Surrogate-model predictions

crystal; method; remark; W_sep [J/m2]
K(110) coating on NaF(001); surrogate r2SCAN+rVV10; this method failed a lab check: a work of adhesion's change between two substrates; 0.21
NbB(010) grown on tetragonal YSi2(103); surrogate r2SCAN+rVV10; -; 3.86
cubic ZrO2(110) grown on BiO2(100); surrogate r2SCAN+rVV10; -; 1.29
LuPd(110) grown on Na(110); surrogate r2SCAN+rVV10; -; 0.99
Cd(10-11) grown on AlN(11-20); surrogate r2SCAN+rVV10; this method failed a lab check: work of separation; 1.07
FeAl3Si2(001) grown on Cs(100); surrogate r2SCAN+rVV10; -; 1.13
Au(110) grown on Ti8C5(0001); surrogate r2SCAN+rVV10; -; 4.06
B13C2(0001) grown on WSe2(0001); surrogate r2SCAN+rVV10; this method failed a lab check: work of separation; 0.65
ScPt3(100) grown on Ta3Al2C(110); surrogate r2SCAN+rVV10; -; 4.85
HfSi(001) grown on YNbO4(010); surrogate r2SCAN+rVV10; this method failed a lab check: work of separation; 1.25
P4/nmm BiOBr(001) on P4/nmm PbClF(001); surrogate r2SCAN+rVV10; -; 0.41
BaAg2(112) grown on PdCoO2(01-12); surrogate r2SCAN+rVV10; -; 1.88
Pnma CoB(001) on P6/mmm ThIr5(11-21); surrogate r2SCAN+rVV10; -; 4.8
R-3m PtCoO2(11-20) on P-6m2 NbN(10-10); surrogate r2SCAN+rVV10; -; 2.02
Al(111) grown on K3P(0001); surrogate r2SCAN+rVV10; this method failed a lab check: work of separation; 0.43
WC(10-11) grown on Y2BiO2(101); surrogate r2SCAN+rVV10; -; 2.31
C2/c Li3TaO4(001) on I4/mmm K2HgO2(001); surrogate r2SCAN+rVV10; -; 0.41
Al(111) grown on B6O(0001); surrogate r2SCAN+rVV10; this method failed a lab check: work of separation; 2.73
Ba(110) coating on layered boron nitride-structured BN(0001); surrogate r2SCAN+rVV10; this method failed its lab check; 0.2
Pm-3m LaPb3(110) on R-3m KPrO2(10-14); surrogate r2SCAN+rVV10; this method failed a lab check: work of separation; 0.63
NiGe(101) grown on Be(0001); surrogate r2SCAN+rVV10; -; 3.05
SrHg(110) grown on ScPtSb(110); surrogate r2SCAN+rVV10; this method failed a lab check: work of separation; 1.6
Cs2PtCl6(111) grown on RbTbSe2(0001); surrogate r2SCAN+rVV10; -; 0.32
P63/mmc Er(0001) on Fm-3m CaF2(110); surrogate r2SCAN+rVV10; this method failed a lab check: work of separation; 0.9
WB(001) grown on Ag2ZnSiS4(010); surrogate r2SCAN+rVV10; this method failed a lab check: work of separation; 1.28
Sn(100) grown on Ag2F(01-11); surrogate r2SCAN+rVV10; -; 1.27
Sb2Te(0001) grown on cubic ZnS(111)A; surrogate r2SCAN+rVV10; this method failed a lab check: work of separation; 0.4
Cu(111) coating on anatase-structured TiO2(101); surrogate r2SCAN+rVV10; this method failed a lab check: a work of adhesion's change between two substrates; 0.74
BiTi8O7(010) grown on Ca2Si(001); surrogate r2SCAN+rVV10; this method failed a lab check: work of separation; 1.57
Cr3C(011) grown on Ni3B(011); surrogate r2SCAN+rVV10; -; 6.31
RuB2(110) grown on LaRu2(100); surrogate r2SCAN+rVV10; -; 3.73
Ag(001) coating on ScB2(10−11); surrogate r2SCAN+rVV10; this method has passed no lab check, and failed one on pairs that react; 2.18